Machine-learning estimates, not calculations

Compound, System, Theory, Binding energy (positive if they attract) (v_Hf(-4) + v_Hf(-4) → v_Hf–v_Hf(-8)) [eV]
monoclinic hafnium oxide, hafnium divacancy (Va_Hf–Va_Hf), ML-HSE, -1.76